MgTa2O6 (P63/mcm) by ML-r²SCAN (remark: without LO-TO splitting) → maximum zone-center phonon frequency (no LO-TO splitting) 839 cm⁻¹
ScMg3N4 (Pm-3m), neutral N vacancy, N-rich by ML-r²SCAN → formation enthalpy -0.76 eV
Mo(110)/thortveitite-structured Y2Si2O7(111) by ML-r2SCAN+rVV10 (remark: this method failed a lab check) → work of interfacial separation per unit area 1.46 J/m²
yellow TlI(001) covered by sodalite-type Ca4Al6O13(100), fit 2 by ML-r2SCAN+rVV10 with HSE06 band edges → VBO (Ca4Al6O13 relative to TlI) -1.81 eV
RhCdBi (F-43m, cubic), (110) facet by ML-r²SCAN → surface energy γ 0.80 J/m²
TlHTiBr5 (C2/c, monoclinic) by ML-r2SCAN+rVV10 → estimated energy band gap 1.00 eV
Al(111)/W-terminated tungsten carbide-structured WC(0001) by ML-r2SCAN+rVV10 (remark: this method failed a lab check) → work of interfacial separation per unit area 4.00 J/m²
BaSi3 gate electrode on a-HfO2, with 2 O/nm² at the interface by ML-r²SCAN (remark: a learned potential made the glass) → W_sep (unrelaxed) 2.16 J/m²
La4C3 (I-43d, cubic), (100) facet, from the bulk band edges by ML-r²SCAN → E_vac − E_VBM 2.48 eV
Ca2SbN3 (C2, monoclinic) by ML-r²SCAN (remark: without LO-TO splitting) → maximum zone-center phonon frequency (no LO-TO splitting) 742 cm⁻¹
MgHfO3 (C2/c, monoclinic), Va_Mg, in the growth that favours it most by ML-r2SCAN with HSE06 band edges (remark: further charges may be stable) → ΔHf (EF = E_VBM + Eg/2) 1.10 eV
Sr6Hf2Mn3Al3 (R-3m, rhombohedral) by ML-r²SCAN → modulus of rigidity (G) 18.5 GPa